Predictions of a model fitted to DFT (not simulated directly)

When LaInN2 (I-42d, no. 122) is calculated with ML-r2SCAN meta-GGA, the average linear thermal expansion coefficient at 300 K is 5 ×10⁻⁶ K⁻¹.

When Dy3Zn11 (Immm, no. 71) is calculated with ML-r2SCAN, quasi-harmonic to first order, the αV/3 at 300 K (r2SCAN) is 17 ×10⁻⁶ K⁻¹.

We ran ML-r2SCAN meta-GGA on Zn2V2O7 (Cc) and found that its average linear thermal expansion coefficient at 300 K is 3 ×10⁻⁶ K⁻¹.

We ran ML-r2SCAN, quasi-harmonic to first order on HfW7N12 (P-31m, no. 162) and found that its αV/3 at 300 K (r2SCAN) is 4 ×10⁻⁶ K⁻¹.

We ran ML-r2SCAN meta-GGA on SrCdO2 (P4/mmm) and found that its average linear thermal expansion coefficient at 300 K is 15 ×10⁻⁶ K⁻¹.

When Nd2(SO4)3 (C2/c) is calculated with ML-r2SCAN meta-GGA, the average linear thermal expansion coefficient at 300 K is 10 ×10⁻⁶ K⁻¹.

We ran ML-r2SCAN meta-GGA on Ga8As7N (F-43m, no. 216) and found that its average linear thermal expansion coefficient at 300 K is 7 ×10⁻⁶ K⁻¹.

When HoTa4Ga2B (Fmmm, no. 69) is calculated with ML-r2SCAN meta-GGA, the average linear thermal expansion coefficient at 300 K is 7 ×10⁻⁶ K⁻¹.